Properties predicted by machine learning.

Calculations on CaLaIrGe2 (space group C2/m) with ML-r²SCAN yield a v<sub>F</sub>,rms of 3.57 ×10⁵ m/s.
With ML-r²SCAN, we obtain for Sr<sub>3</sub>Ca<sub>3</sub>Co<sub>4</sub>W<sub>2</sub>O<sub>18</sub> (space group C2/c) a F<sub>vib</sub> including zero-point energy at 200 K of 49.2 meV atom⁻¹.